ML-r²SCAN with HSE06 band edges predicts that Ca2N on InGaP2(110) (remark: this method failed a lab check) has a Schottky barrier Φn of 0.70 eV. ML-r²SCAN with HSE06 band edges gives IrSn2 on SiGe(110) (remark: this method failed a lab check) a Schottky barrier Φn of 0.81 eV. ML-r²SCAN with HSE06 band edges predicts that Zr5Si3 on AlGaN2(10-10) (remark: this method failed a lab check) has a Schottky barrier Φn of 1.56 eV. ML-r²SCAN with HSE06 band edges gives Cu2Sb on InP(001) (remark: this method failed a lab check) a Schottky barrier Φn of 0.37 eV. ML-r²SCAN with HSE06 band edges gives a ScRh3/6H-SiC(0001) Schottky contact (remark: this method failed a lab check) a Schottky barrier Φn of 1.14 eV. ML-r²SCAN with HSE06 band edges predicts that an AuCu3/CdSe(10-10) Schottky contact (remark: this method failed a lab check) has a Schottky barrier Φn of 0.05 eV. ML-r²SCAN with HSE06 band edges gives a HfC/c-BN(110) Schottky contact (remark: this method failed a lab check) a Schottky barrier Φn of 3.17 eV. ML-r²SCAN with HSE06 band edges predicts that a Lu5Si3/AlN(10-10) Schottky contact (remark: this method failed a lab check) has a Schottky barrier Φn of 2.33 eV.